A fitted model's guesses for real and hypothetical materials (not first-principles results).

Compound	Symmetry	Theory	Estimated band gap [eV]
Cu3CoTe4	P-43m	ML-DFT-HSE06	0.00
Sr3CaS4	Cmmm	ML-DFT-HSE06	3.45
Sc2Zr8O19	P-4m2	ML-DFT-HSE06	4.21
Y2CI2	R-3m	ML-GW (G0W0@HSE06)	1.51
NpBr4F	I4/m	ML-DFT-HSE06	1.81
Ag2BeSiO4	Pc	ML-DFT-HSE06	2.78
In4HC4Br3	P-6m2	ML-DFT-HSE06	0.21
YAgSeS	Cmm2	ML-DFT-HSE06	1.89
Cu2F(HPO3)2·2H2O	C2/m	ML-DFT-HSE06	4.26
bismuth(III) phosphate	Pmn2_1	ML-DFT-HSE06	4.88
Ac2O2S	P-3m1	ML-GW (G0W0@r2SCAN)	4.75
Al4ZnInSe7	C2	ML-DFT-HSE06	1.56
Y2BeAl5AgTe12	Cm	ML-DFT-HSE06	1.55
CsRb3Hf2O6	I4	ML-DFT-HSE06	4.89
K2ThO2Se	Cmcm	ML-DFT-HSE06	3.72
WMoI4	Cmc2_1	ML-G0W0 with spin-orbit coupling	2.58
Ti2NbV3O12	P1	ML-DFT-HSE06	2.04
palladium dioxide	I-42d	ML-DFT-HSE06	2.05
CSiAl	Fdd2	ML-DFT-HSE06	0.59
KGdP4O12	P21	ML-DFT-HSE06	7.43
Sr6Ge6Sb6W	P2_1/m	ML-DFT-HSE06	0.00
Rb2Pt3Se4	Fmmm	ML-DD-r2SCANH with spin-orbit coupling	2.09
C4H5EuN2O7Te	P2_1/c	ML-DFT-HSE06	2.63
Mn5Cr4O12	P-1	ML-DFT-HSE06	2.36
NaMnRhO4	P4_122	ML-DFT-HSE06	2.57
NaMn16O32	Pm	ML-DFT-HSE06	1.36
HfNiPdAl	R3m	ML-DFT-HSE06	0.00
Sc3CuS	Cmcm	ML-DFT-HSE06	0.00
CsKGeSe2Te	C2/m	ML-DFT-HSE06	2.04
C24H32FeLi2O10	P-1	ML-DFT-HSE06	3.81
KPS2	R-3	ML-DFT-HSE06	3.16
PdSiF6	R-3	ML-DFT-HSE06	4.45